crystal & symmetry & method & direct optical absorption onset E$_{onset}$ at 1 μm⁻¹ [eV] \\
\hline
C4H10Sr3FInO13P3 & P-1 & ML-r2SCAN+rVV10 shifted to the HSE06 gap & 6.5 \\